Calculated results with some random noise added

Compound; Case; Method; Result
cubic BN; O on the N site beside O on the N site; approximate HSE06; thermodynamic +2/0 level above the valence band 3.65 eV
α-Al2O3; Y_Al-V_O complex; approximate HSE06; transition level above valence band (+2/+1) 3.16 eV